Estimates, from a fitted model

For each compound: ML-estimated Debye temperature [K]; ML-estimated shear modulus [GPa]
Li2Pd3Si: 270 36
TaNbSiN3: 610 170
Pd3.8Au0.2: 270 47
Er2KNdTe2S3: 210 24
Ge7Mo3: 510 120
La0.3Lu0.7F3: 340 45
ZnCu2Sb2: 250 29
MnPd2: 310 58
ZrNi4N2 (space group P4_2/mnm): 470 90
Ni0.5Mn2.5Sn: 300 48
Sr2CuTe0.1W0.9S6: 250 22
Au0.09Al0.91: 400 43
Ta0.99Zr0.01: 250 68
V0.17Nb0.83: 270 37
Zn2Pt: 270 43
BiSr: 160 18